ML-r2SCAN+U predicts that monoclinic NiSeO4·H2O [C2/c] has an estimated band gap of 3.83 eV.